Machine-learning estimates, not calculations

| Compound | Method | Remark | Result |
|---|---|---|---|
| ZrW2(110) [Fd-3m] on a Na2S(110) [Fm-3m] substrate | ML-predicted r²SCAN+rVV10 | this method failed a lab check: work of separation | separation work 1.39 J m-2 |
| MoO2(10-1) [P21/c] on a Cd(10-10) [P63/mmc] substrate | ML-predicted r²SCAN+rVV10 | - | separation work 0.8 J m-2 |
| Pd(111)/NbC(001) | ML-predicted r²SCAN+rVV10 | this method has passed no lab check, and failed one on pairs that react | ideal work of separation (W_sep) 3.18 J m-2 |
| Tc(0001) [P63/mmc] on a ZrTe3(001) [P21/m] substrate | ML-predicted r²SCAN+rVV10 | - | separation work 1.75 J m-2 |
| TaB2(10-11) [P6/mmm] on a TbZn(110) [Pm-3m] substrate | ML-predicted r²SCAN+rVV10 | - | separation work 2.89 J m-2 |
| ZrIr3(111) [Pm-3m] on an As2SO6(001) [P21212] substrate | ML-predicted r²SCAN+rVV10 | this method failed a lab check: work of separation | separation work 1.38 J m-2 |
| CuZn(110) on MgF2(110) (rutile structure) | ML-predicted r²SCAN+rVV10 | this method failed a lab check: a work of adhesion's change between two substrates | ideal work of separation (W_sep) 0.47 J m-2 |
| Fm-3m Xe(110) on P212121 BaSiO3(001) | ML-predicted r²SCAN+rVV10 | - | separation work 0.16 J m-2 |
| Ni2B(101) [I4/mcm] on a BaTiO3(100) [P4mm] substrate | ML-predicted r²SCAN+rVV10 | this method failed a lab check: work of separation | separation work 1.84 J m-2 |
| La(111) [Fm-3m] on an InGaO3(0001) [P63/mmc] substrate | ML-predicted r²SCAN+rVV10 | this method failed a lab check: work of separation | separation work 3.83 J m-2 |
| ZrB2(0001) [P6/mmm] on a MoO3(100) [Pnma] substrate | ML-predicted r²SCAN+rVV10 | this method failed a lab check: work of separation | separation work 4.41 J m-2 |
| PtCoO2(01-12) [R-3m] on a SmRh(110) [Pm-3m] substrate | ML-predicted r²SCAN+rVV10 | - | separation work 3.08 J m-2 |
| Bi(01-12) [R-3m] on a ZrMo2(111) [Fd-3m] substrate | ML-predicted r²SCAN+rVV10 | - | separation work 3.01 J m-2 |
| P6/mmm MgB2(0001) on P21/m ZrTe3(001) | ML-predicted r²SCAN+rVV10 | - | separation work 0.81 J m-2 |
| V2AlC(0001) [P63/mmc] on an Ag3Sn(001) [Pmmn] substrate | ML-predicted r²SCAN+rVV10 | - | separation work 3.45 J m-2 |
| P4/nmm ZrSiS(001) on I41/a BaMoO4(001) | ML-predicted r²SCAN+rVV10 | this method failed a lab check: work of separation | separation work 0.38 J m-2 |
| P3121 BiPO4(10-10) on I41/a ZrGeO4(112) | ML-predicted r²SCAN+rVV10 | - | separation work 1.36 J m-2 |
| Pnma Ru4Si3(001) on Fm-3m ScS(100) | ML-predicted r²SCAN+rVV10 | - | separation work 2.01 J m-2 |
| Cmcm NbB(010) on P2/c InTaO4(110) | ML-predicted r²SCAN+rVV10 | this method failed a lab check: work of separation | separation work 2.71 J m-2 |
| I4/mmm HfH2(112) on Fd-3m Si(110) | ML-predicted r²SCAN+rVV10 | this method failed a lab check: work of separation | separation work 2.58 J m-2 |
| P63/mmc Ho(10-10) on I4/mmm TaNi2(112) | ML-predicted r²SCAN+rVV10 | - | separation work 4.05 J m-2 |
| ZnSnSb2(110) [I-42d] on a KCl(100) [Fm-3m] substrate | ML-predicted r²SCAN+rVV10 | - | separation work 0.23 J m-2 |
| P4/mmm MnIr(110) on Fm-3m ZrO2(110) | ML-predicted r²SCAN+rVV10 | this method failed a lab check: work of separation | separation work 2.02 J m-2 |
| ZrS(001) [P4/nmm] on a TiNiSn(100) [F-43m] substrate | ML-predicted r²SCAN+rVV10 | this method failed a lab check: work of separation | separation work 1.58 J m-2 |
| InGaAs2(112) [P-4m2] [zincblende (110)] on an AlGaAs2(112) [P-4m2] [zincblende (110)] substrate | ML-predicted r²SCAN+rVV10 | - | separation work 1.7 J m-2 |
| Sb2Te(0001) [P-3m1] on a BaF2(111) [Fm-3m] substrate | ML-predicted r²SCAN+rVV10 | this method failed a lab check: work of separation | separation work 0.29 J m-2 |
| Y2C(0001) [R-3m] on an YGa2(10-11) [P6/mmm] substrate | ML-predicted r²SCAN+rVV10 | - | separation work 2.14 J m-2 |
| NiB(010) [Cmcm] on a SrSe(100) [Fm-3m] substrate | ML-predicted r²SCAN+rVV10 | this method failed a lab check: work of separation | separation work 0.81 J m-2 |
| Co2FeAl(111) [Fm-3m] on a MgAl2C2(0001) [P-3m1] substrate | ML-predicted r²SCAN+rVV10 | this method failed a lab check: work of separation | separation work 2.45 J m-2 |
| WSi2(001) [I4/mmm] on a TiRu(100) [Pm-3m] substrate | ML-predicted r²SCAN+rVV10 | - | separation work 6.15 J m-2 |
| P63/mmc Sr(10-11) on R-3m RbLuSe2(10-11) | ML-predicted r²SCAN+rVV10 | this method failed a lab check: work of separation | separation work 0.49 J m-2 |
| R32 Ni3Se2(01-12) on I4/mmm Ca4P2O(001) | ML-predicted r²SCAN+rVV10 | this method failed a lab check: work of separation | separation work 0.71 J m-2 |